compound & symmetry & case & method & remark & result \\
\hline
amorphous Ge20Se62Te18 & - & - & ML-r2SCAN+rVV10 & a learned potential made the glass & density 4.49 g/cm³ \\
GdTe3 & Cmcm & (111) surface & ML-DFT (PBEsol) & - & work function 4.73 eV \\
YPt$_3$ (100) [Pm$\bar{3}$m]/Cu$_2$SnS$_3$ (010) [Cc] interface & - & - & ML-r2SCAN+rVV10 & this method failed a lab check & work of separation 2.40 J/m² \\
CsSnBO$_3$ & P2$_1$3, #198 & for T = 300 K & ML-r2SCAN meta-GGA & - & isotopically pure lattice thermal conductivity 0.77 W/(m K) \\
GaNbO4 & P2/c & - & ML-r2SCAN meta-GGA & - & hole mass 2.56 m_e \\
CoNi$_2$Ir & P2/m, #10 & - & ML-HSE06 hybrid DFT & - & predicted band gap 0.00 eV \\
RuO$_2$ (100) [P4$_2$/mnm] on La$_2$Si$_2$O$_7$ (001) [P2$_1$/c] & - & - & ML-r2SCAN+rVV10 with HSE06 band edges & this method failed a lab check & electron barrier 4.49 eV \\
Na3RbS2 & Ibam & at 300 K & ML-r2SCAN meta-GGA & - & isotopically pure lattice thermal conductivity 1.76 W/(m K) \\